amorphous Ta-Ca-B-O (cation ratio Ta:Ca:B = 70:26:4) was studied in ML-r2SCAN+rVV10 (remark: a learned potential made the glass), where its density equals 6.70 g/cm³.
amorphous Sb41S26Se33 was studied in ML-r2SCAN+rVV10 (remark: a learned potential made the glass), where its density equals 4.76 g/cm³.
cobalt-iron-aluminum-zirconium glass (40 at.% Co, 26 at.% Fe, 19 at.% Al and 15 at.% Zr) was studied in ML-r2SCAN (remark: a learned potential made the glass), where its density equals 7.00 g/cm³.
amorphous tellurium-sulfur (59 at.% Te and 41 at.% S) was studied in ML-r2SCAN+rVV10 (remark: a learned potential made the glass), where its density equals 4.66 g/cm³.
amorphous Zr91W9 oxide was studied in ML-r2SCAN+rVV10 (remark: a learned potential made the glass), where its density equals 5.69 g/cm³.
amorphous Sn-Mg-In-Ga-O (cation ratio Sn:Mg:In:Ga = 63:15:12:10) was studied in ML-r2SCAN+rVV10 (remark: a learned potential made the glass), where its density equals 6.18 g/cm³.
Within ML-r2SCAN+rVV10, amorphous Cu73Ti27 oxide (remark: a learned potential made the glass) is found to have a density of 5.14 g/cm³.
Within ML-r2SCAN+rVV10, amorphous Co42La31Si27 oxide (remark: a learned potential made the glass) is found to have a density of 5.00 g/cm³.
amorphous Si16.7B10.2Al6.9Ti6.9O31.4N27.8 was studied in ML-r2SCAN+rVV10 (remark: a learned potential made the glass), where its density equals 2.84 g/cm³.
Within ML-r2SCAN+rVV10, amorphous Ti-Ge-Zn-O (cation ratio Ti:Ge:Zn = 46:30:24) (remark: a learned potential made the glass) is found to have a density of 4.35 g/cm³.
amorphous Si59Zn35B6 oxide was studied in ML-r2SCAN+rVV10 (remark: a learned potential made the glass), where its density equals 3.05 g/cm³.
Within ML-r2SCAN+rVV10, amorphous indium-tellurium-selenium (63 at.% In, 10 at.% Te and 27 at.% Se) (remark: a learned potential made the glass) is found to have a density of 6.10 g/cm³.
amorphous Zn76Se24 oxide was studied in ML-r2SCAN+rVV10 (remark: a learned potential made the glass), where its density equals 5.22 g/cm³.
Within ML-r2SCAN+rVV10, amorphous tin-antimony-selenium (16 at.% Sn, 39 at.% Sb and 45 at.% Se) (remark: a learned potential made the glass) is found to have a density of 5.65 g/cm³.
Within ML-r2SCAN+rVV10, amorphous germanium-tellurium-selenium (25 at.% Ge, 7 at.% Te and 68 at.% Se) (remark: a learned potential made the glass) is found to have a density of 4.26 g/cm³.
amorphous Ta16.3Si8.8Al8.8O55.6N10.6 was studied in ML-r2SCAN+rVV10 (remark: a learned potential made the glass), where its density equals 5.72 g/cm³.